Values estimated by a neural network for known or invented materials (not first-principles results).

Formula; Symmetry; System; Functional; Result
Bi3S4Br; P21/m; (210) surface; ML-r2SCAN meta-GGA; E_vac − E_VBM 6.0 eV
KNaPbF6; P-31c; -; ML-r2SCAN meta-GGA; hole effective mass m_h* 34 m_0
CaPd3S4; Pm-3n; (111) surface; ML-r2SCAN+D4; surface energy 0.9 J/m2
In6SnTe10; C2; at T = 300 K; ML-r2SCAN+rVV10; lattice contribution to thermal conductivity in the isotopically pure limit 0.6 W m-1 K-1